Output of a DFT surrogate for real and hypothetical materials.

At the ML-r²SCAN level, Zr84Y9B7 amorphous alloy (remark: a learned potential made the glass) shows a bond length averaged over all bonds of 3.18 Å. According to ML-r²SCAN, Nb8Ir (I4/mmm) has a reflectivity at 450 nm of 58 %. At the ML-r2SCAN shifted to the HSE06 gap level, Ag2Mn4O11 (P-1) shows an ideal solar cell efficiency for a 0.5 μm thick absorber with direct absorption only of 28 %. According to ML-r²SCAN, La3VAl2Sn3 (P-62m) has a ρ × λ (worst axis) of 98 ×10⁻¹⁶ Ω m². At the ML-r²SCAN level, Ba7Ti2Ta4O21 (R-3m) (at 300 K) shows a coherence contribution to lattice thermal conductivity in percent of 15. According to ML-r2SCAN+U, Ba2La3Cu4FeO15 (R3m) has a spin polarization of the density of states at the Fermi level of 55 %. At the ML-r2SCAN+rVV10 with HSE06 band edges level, a H_i center in CdZnTe2 (I-42d) (at the allowed chemical potentials that minimize its formation energy) (remark: further charges may be stable) shows a formation energy E_f of the defect with charge +1 for a Fermi level at the top of the valence band of 1.1 eV. According to ML-r²SCAN, Al5B3Mo5Pd3Ru (Cm) has an ε″ (interband, 0.75 eV) of 41. According to ML-r²SCAN, Tb2ZrSi3Ir12 (P63mc) has a lowest principal unscreened plasma frequency of 2.2 eV. At the ML-r2SCAN+rVV10 with HSE06 band edges level, a BP(100)/NaErS2(10-14) junction (remark: 4f levels left out) shows a CBM of BP relative to NaErS2 of 0.5 eV. At the ML-r2SCAN+rVV10 level, a film of Ag(001) on LaPO4(001) shows a metal–substrate distance of 2.0 Å. According to ML-r2SCAN+rVV10, CrBi2Se5 (Pbca) has a Young's modulus of 42 GPa. According to ML-r²SCAN, La8PdZn2 (C2/m) has an ε″ (interband, 2 eV) of 23. According to ML-r²SCAN, RhAsF8 (P4/nmm) has a predicted minimum vertical gap between the valence and conduction bands of 1.5 eV. At the ML-r²SCAN level, MgAl2GeN4 (I-42m) shows a phonon free energy F_ph(100 K) of 91 meV atom⁻¹. At the ML-r2SCAN+rVV10 level, Tl4Si2Te5Se (C2) shows an atomic volume of 34 Å³/atom. According to ML-r²SCAN, AgBa4CuO4(CO3)2 (I-42m) has a longitudinal e_max of 0.3 C/m2. At the ML-r²SCAN level, Sc6AlNi6Pd2 (Cm) shows a lightness (L*) of 77. According to ML-r²SCAN, KLuSiS4 (Cmme) (300 K) has a lattice thermal diffusivity α_L of 0.9 mm²/s. At the ML-r²SCAN level, Zr8Al3VIr8 (Immm) shows a lowest plasmon excitation energy of 17 eV. According to ML-r²SCAN, Y2Zn7 (Cmcm) has an ε″ (interband, 2 eV) of 20. According to ML-r²SCAN, FrFePb (Pbcn) has a ħω_p,min of 0.6 eV. At the ML-r²SCAN level, Ba5Au2O8 (I4/mmm) shows a lateral contraction ratio ν of 0.34. According to ML-r2SCAN+rVV10, Sr7CaPt8N8 (P4/mmm) has an atomic volume of 18 Å³/atom.